Estimated by a model fitted to DFT

With ML-estimated HSE06, we obtain for a H_Si substitution paired with zinc in place of one silicon atom in 4H-SiC (remark: shallow levels aren't counted) a transition level above valence band (+1/0) of 0.07 eV.